Estimated by a model fitted to DFT

With estimated r2SCAN+rVV10, we obtain for TaC(100)/Zr$_2$Ni(101) a work of separation of 3.28 J/m².

With estimated r2SCAN+rVV10, we obtain for NdSe(100)/Au(111) a work of separation of 1.89 J/m².

With estimated r2SCAN+rVV10, we obtain for Ti$_3$Al(10-10)/Ti$_5$Al$_2$C$_3$(0001) a work of separation of 3.98 J/m².

With estimated r2SCAN+rVV10, we obtain for Pnma CoB(210) on P63/mmc Mg(0001) a work of separation of 2.59 J/m².

With estimated r2SCAN+rVV10, we obtain for TaNi$_2$(110)/Ti$_2$O(10-10) a work of separation of 4.81 J/m².

With estimated r2SCAN+rVV10, we obtain for YI$_3$(0001)/NaCl(100) a work of separation of 0.16 J/m².

With estimated r2SCAN+rVV10, we obtain for hexagonal Co(10-10)/CaAgAs(10-10) (remark: this method failed a lab check: work of separation) a work of separation of 2.35 J/m².

Calculations on Ag(111)/Nb$_3$Te(111) with estimated r2SCAN+rVV10 yield a work of separation of 2.46 J/m².

With estimated r2SCAN+rVV10, we obtain for Ta$_2$AlC(0001)/LuIr$_2$(111) a work of separation of 5.97 J/m².

With estimated r2SCAN+rVV10, we obtain for VB(010)/Nb(110) a work of separation of 5.3 J/m².

With estimated r2SCAN+rVV10, we obtain for P6/mmm LaCu2(0001) on I4/mmm Tb2O2Te(101) (remark: this method failed a lab check: work of separation) a work of separation of 1.63 J/m².

With estimated r2SCAN+rVV10, we obtain for LaZn$_5$(0001)/TmIn$_3$(100) a work of separation of 2.13 J/m².

With estimated r2SCAN+rVV10, we obtain for ScB$_2$(10-11)/NbRu(101) a work of separation of 4.82 J/m².

With estimated r2SCAN+rVV10, we obtain for SrZnF$_4$(001)/CaCN$_2$(01-12) a work of separation of 0.82 J/m².

With estimated r2SCAN+rVV10, we obtain for CrCl$_3$(0001)/Ba$_5$Nb$_4$O$_{15}$(0001) a work of separation of 0.36 J/m².

With estimated r2SCAN+rVV10, we obtain for PdTe$_2$(0001)/Be(0001) a work of separation of 0.86 J/m².

Calculations on Sb(0001)/RbI(110) with estimated r2SCAN+rVV10 (remark: this method failed a lab check: work of separation) yield a work of separation of 0.2 J/m².

Calculations on Y$_2$C(0001)/IrO$_2$(100) with estimated r2SCAN+rVV10 yield a work of separation of 4.74 J/m².

Calculations on Nb$_5$B$_6$(010)/Ti$_8$C$_5$(01-15) with estimated r2SCAN+rVV10 yield a work of separation of 4.62 J/m².

Calculations on P63/mmc Co(0001) on Fm-3m CeO2(111) with estimated r2SCAN+rVV10 (remark: this method failed a lab check: work of separation) yield a work of separation of 1.96 J/m².

With estimated r2SCAN+rVV10, we obtain for Pm-3m YZn(100) on Pm-3m SmRh(100) a work of separation of 4.35 J/m².

With estimated r2SCAN+rVV10, we obtain for NiCl$_2$(0001)/Cu$_2$CdSnTe$_4$(101) a work of separation of 0.21 J/m².

Calculations on YPt$_3$(100)/RuO$_2$(110) with estimated r2SCAN+rVV10 yield a work of separation of 2.95 J/m².

Calculations on ZnGa$_2$O$_4$(100)/RbMnF$_3$(100) with estimated r2SCAN+rVV10 yield a work of separation of 1.48 J/m².